Properties predicted by machine learning (not simulated directly):

We ran ML-r2SCAN+U on tetragonal YTi4Fe3O16 (space group I4_1md) (remark: without LO-TO splitting) and found that its maximum zone-center phonon frequency (no LO-TO splitting) is 801 1/cm.
When monoclinic Ba5Bi2O10 (space group Cc) is calculated with ML-r2SCAN (remark: without LO-TO splitting), the maximum zone-center phonon frequency (no LO-TO splitting) is 630 1/cm.
When trigonal BaGe4Se9 (space group P321) is calculated with ML-r2SCAN (remark: without LO-TO splitting), the maximum zone-center phonon frequency (no LO-TO splitting) is 313 1/cm.
When trigonal CdNiTeO6 (space group P312) is calculated with ML-r2SCAN+U (remark: without LO-TO splitting), the maximum zone-center phonon frequency (no LO-TO splitting) is 714 1/cm.
When orthorhombic Zn2GaO2(BO3) (space group Imma) is calculated with ML-r2SCAN (remark: without LO-TO splitting), the maximum zone-center phonon frequency (no LO-TO splitting) is 1293 1/cm.
When rhombohedral Ir4Ge3Sb6Se3 (space group R-3) is calculated with ML-r2SCAN (remark: without LO-TO splitting), the maximum zone-center phonon frequency (no LO-TO splitting) is 264 1/cm.
When Mg3MoO6 (space group R3) is calculated with ML-r2SCAN (remark: without LO-TO splitting), the maximum zone-center phonon frequency (no LO-TO splitting) is 793 1/cm.
We ran ML-r2SCAN on monoclinic RaMnH9 (space group P2_1/c) (remark: without LO-TO splitting) and found that its maximum zone-center phonon frequency (no LO-TO splitting) is 2196 1/cm.